ML-r²SCAN+rVV10 gives the monoclinic HfZn4N4 (001) surface in C2/c an ionization energy of 4.55 eV. ML-r²SCAN+rVV10 on a learned potential's paths gives interstitial Zr (Zr(i)) diffusion in orthorhombic Zr9Te2 in Pbam (path: the easiest) a migration barrier of 0.58 eV. ML-r²SCAN predicts that Sr in dilute solid solution in cubic Co in Im-3m has a heat of solution from its element of 4.74 eV. ML-r²SCAN+rVV10 predicts that the monoclinic ordered LaYCd0.5Hg0.5Se2O2 (010) surface in C2/m has an ionization energy of 5.11 eV. ML-r²SCAN predicts that C in Ir at 450 K has a free energy of segregation to grain boundaries of -1.24 eV. ML-r²SCAN gives the (100) surface of LaO(NO3) in Aem2 an ionization energy of 7.61 eV. ML-r²SCAN gives orthorhombic Ti3Zr11Sb11 in Pmma a bulk modulus of 108 GPa. ML-HSE06 gives Ga43Sb18Te39 glass (at.%) (remark: a learned potential made the glass) a predicted gap without tail states of 1.61 eV. ML-HSE06 predicts that the (112) surface of Tl5Se2I in I4/mcm (from the bulk band edges) has an ionization energy of 4.13 eV. ML-r²SCAN+rVV10 gives monoclinic AcSr2NaTe4 in P2/m a hole mass of 0.89 m_e. ML-r²SCAN predicts that the Hf2Pd/indium phosphide (100) interface has an interface energy of -0.25 J/m². ML-r²SCAN+rVV10 with HSE06 band edges gives an aluminum(110) contact to tin diselenide monolayer (remark: this method failed a lab check) an electron barrier of 0.43 eV. ML-r²SCAN+rVV10 gives triclinic ordered NaTa0.4Nb0.6SiO5 in P-1 a mean electron effective mass of 2.08 m_e. ML-r²SCAN+rVV10 gives Hf27H73 glass (at.%, density 2.418 g/cm³) (remark: a learned potential made the glass) a Young's modulus of 201 GPa. ML-r²SCAN+rVV10 with HSE06 band edges gives titanium(0001) on a cadmium fluoride (110) substrate an electron barrier of 0.07 eV. ML-r²SCAN predicts that Li2MgTi3O8 in P63mc has a hole mass of 4.1 m_e. ML-r²SCAN gives the cubic Ru4CaP12 (310) surface in Im-3 a work function of 4.54 eV. ML-HSE06 gives the point defect V(H) in monoclinic B7H10S2 in P21/c (remark: further charges may be stable) a transition level above valence band (0/-1) of 3.77 eV. ML-PBEsol predicts that the point defect V(Ca) (q = 0) in hexagonal Ga2Rh3Ca in P6/mmm (Ca-rich) has a formation energy of 4.10 eV. ML-r²SCAN gives the (10-1) surface of V5C2 in P-1 a work function of 3.68 eV. ML-r²SCAN+rVV10 with HSE06 band edges predicts that zinc aluminate (111) (Fd-3m) on a Ta3I7(001) (Cmce) substrate has a valence offset (film less substrate) of -0.47 eV. ML-r²SCAN+rVV10 with HSE06 band edges gives barium nickelate (11-20) (P63/mmc) on a SiC2N4(110) (Pn-3m) substrate a valence offset (film less substrate) of -0.39 eV. ML-r²SCAN+rVV10 gives Ga33As40Te27 glass (at.%) (remark: a learned potential made the glass) a formation energy of -0.16 eV/atom. ML-r²SCAN+rVV10 gives tin(100) on a magnesium gallate (001) substrate (remark: this method failed a lab check) a work of separation of 0.46 J/m². ML-HSE06 predicts that triclinic Ir5Co3Cr2Zn6Mg9O30 in P-1 has a predicted band gap of 1.97 eV. ML-r²SCAN predicts that hexagonal Mo5SnCd2C in P63/mcm (remark: without LO-TO splitting) has a highest zone-center phonon frequency of 609 cm-1. ML-r²SCAN+rVV10 gives niobium(110) on a B-terminated rhenium diboride (0001) substrate (remark: this method failed a lab check) a work of separation of 5.01 J/m². an ML model of a dielectric-dependent hybrid + SOC gives a lead hafnate/BaSn0.5Ge0.5O3 heterostructure, strained to SrZr0.75Hf0.25O3 (001) (remark: this method failed a lab check) an electron barrier from the first layer into the second of -2.51 eV. ML-r²SCAN with HSE06 band edges gives Bi on Si's site in TiFeRuSi in F-43m (remark: further charges may be stable) a transition level above valence band (0/-1) of 1.14 eV. ML-r²SCAN with HSE06's shift predicts that Hf0.64La0.36O1.007N0.542 glass (remark: a learned potential made the glass; this method failed a lab check) has a predicted Tauc gap of 3.45 eV. ML-r²SCAN predicts that the triclinic CuLiSi2B12 (111) surface in P-1 has an ionization energy of 4.46 eV. ML-r²SCAN gives Cu and Mg on each other's sites in Cu6MgO8 in Fm-3m (charge: 0) an energy to exchange two nearby atoms of 1.82 eV.